Approximate values from a learned model for known or invented materials.

With ML-r2SCAN+rVV10, we obtain for a Cu3Au(111) contact to single-layer SnSe2 an unrelaxed work of separation W_sep of 1.36 J m-2.